Estimated by a model fitted to DFT

| crystal | case | functional | remark | +2/+1 thermodynamic level below the CBM [eV] |
|---|---|---|---|---|
| monoclinic HfO2 | F_O-Li_Hf complex | estimated HSE06 | shallow levels aren't counted | 5.41 |